Estimated by a model fitted to DFT

## hafnium oxide (space group Pca2₁, #29), interstitial B diffusion, polar orthorhombic, q = +1
ML-predicted DFT-r2SCAN results
migration barrier: 1.32 eV

## fluorite calcium fluoride, defect pair of a P atom occupying a Ca lattice site and a Cd atom occupying a Ca lattice site
surrogate DFT-HSE06 results
Eb (Cd_Ca⁰ + P_Ca⁺³ ⇌ (Cd_Ca–P_Ca)⁺³, positive means attraction): 0.52 eV

## HZO (space group Pc, #7), defect pair of the Na interstitial and a Ge atom occupying a Zr lattice site, an ordered alloy
estimated DFT-HSE06 results
remark: shallow levels aren't counted
ε(+1/−1) − Ev: 4.01 eV

## zircon (ZrSiO₄), defect pair of a C atom occupying a Si lattice site and a Ba atom occupying a Si lattice site
ML-predicted DFT-HSE06 results
Eb (neutral defects, positive means attraction): 1.63 eV

## h-BN (space group P63/mmc), Na on B's site next to Na on B's site
ML-DFT-HSE06 results
Eb (neutral defects, positive means attraction): 2.98 eV

## 4H-silicon carbide, defect pair of the Fe interstitial and a N atom occupying a Si lattice site
ML-DFT-HSE06 results
Eb (Fermi level at the conduction band minimum, positive means attraction): 1.73 eV

## zinc-blende indium phosphide, defect pair of a Ti atom occupying an In lattice site and a Sn atom occupying an In lattice site
estimated DFT-HSE06 results
Eb (Sn_In⁺¹ + Ti_In⁺¹ ⇌ (Sn_In–Ti_In)⁺², positive means attraction): -0.28 eV

## germanium dioxide (space group P3₁21, #152), interstitial S diffusion, α-quartz, q = -2
ML-predicted DFT-r2SCAN results
migration barrier: 0.46 eV